Estimates for ideal, clean interfaces

* lanthanum bismuthide (100) (Fm-3m)/CoPt(001) (P4/mmm): estimated r2SCAN+rVV10 work of separation 2.5 J/m²